Rough figures, taken from calculations and perturbed at random.

With exchange and correlation described by approximate HSE06, the E(impurity at interface) − E(impurity in bulk Si) for an interfacial B_Ge or B_Si defect in the Ge/Si(111) heterostructure (2D concentration of 1.95×10¹⁴ atoms per cm²) is -0.53 eV.
Within approximate r2SCAN, the ΔE_seg (GaAs bulk → interface) for P in place of As at the interface of In0.25Ga0.75As on GaAs(001) (0.78×10¹⁴ per cm²) comes to about -0.03 eV.
Here the E(impurity at interface) − E(impurity in bulk Si) for the Li interstitial at the interface between Ge and the Si(110) substrate (2D concentration of 1.59×10¹⁴ atoms per cm²) is given by approximate HSE06 as about -0.01 eV.
Next is interstitial bromine at the interface of GaP grown on (001)-oriented silicon (2D concentration of 0.84×10¹⁴ atoms per cm²), where approximate r2SCAN puts the ΔE_seg (GaP bulk → interface) at -0.3 eV.
The table lists the approximate HSE06 ΔE_seg (In0.5Ga0.5P bulk → interface) for In0.5Al0.5P on (001) In0.5Ga0.5P with Se substitution for P at the interface (2D concentration of 1.55×10¹⁴ atoms per cm²) as about 0.07 eV.
For interstitial fluorine at the interface of GaAs grown on (110)-oriented germanium (2D concentration of 1.46×10¹⁴ atoms per cm²), the E(impurity at interface) − E(impurity in bulk Ge) at the approximate HSE06 level of theory is -0.32 eV.
For the Si0.5Ge0.5/Si(110) heterojunction with S on an interfacial Ge or Si site (2D concentration of 1.19×10¹⁴ atoms per cm²) (remark: the alloy is an ordered stand-in), approximate HSE06 gives the ΔE_seg (Si0.5Ge0.5 bulk → interface) as 0.00 eV.
Evaluating the ΔE_seg (Al0.25Ga0.75N bulk → interface) for Ge substituting for Al or Ga at the Al0.25Ga0.75N/GaN(0001) interface (2D concentration of 2.85×10¹⁴ atoms per cm²) with approximate HSE06 gives about -0.09 eV.
System: an interfacial Se_Ge or Se_Si defect in the Ge/Si(001) heterostructure (2D concentration of 0.84×10¹⁴ atoms per cm²); functional: approximate r2SCAN; E(impurity at interface) − E(impurity in bulk Ge): -0.05 eV.
The approximate r2SCAN number for the ΔE_seg (Si0.5Ge0.5 bulk → interface) of interstitial lithium at the interface of Si0.5Ge0.5 grown on (001)-oriented silicon (2D concentration of 1.69×10¹⁴ atoms per cm²) (remark: the alloy is an ordered stand-in) is about -0.02 eV.
For In0.25Ga0.75N on (0001) GaN with C substitution for N at the interface (2D concentration of 2.85×10¹⁴ atoms per cm²), approximate r2SCAN gives the ΔE_seg (GaN bulk → interface) as about -0.16 eV.
Question: For an interstitial copper atom at the interface of In0.25Ga0.75N grown on (0001)-oriented GaN (2D concentration of 2.85×10¹⁴ atoms per cm²), what is the ΔE_seg (In0.25Ga0.75N bulk → interface) in approximate HSE06? Answer: 0.06 eV.
The approximate HSE06 number for the E(impurity at interface) − E(impurity in bulk Ge) of P substituting for Ge at the interface between GaAs and the Ge(110) substrate (2D concentration of 1.46×10¹⁴ atoms per cm²) is about -0.14 eV.
System: Ge in place of Al or Ga at the interface of Al0.25Ga0.75N on GaN(0001) (2.85×10¹⁴ per cm²); functional: approximate HSE06; ΔE_seg (Al0.25Ga0.75N bulk → interface): 0.00 eV.
